A fitted model's guesses for possibly hypothetical materials:

Within ML-r²SCAN, a dilute Ge solute in Zn in Im-3m is found to have a solution energy relative to the elemental solute of 0.69 eV. A dilute Ir dopant in tungsten was studied in ML-r²SCAN, where its solution energy relative to the elemental solute equals 0.73 eV.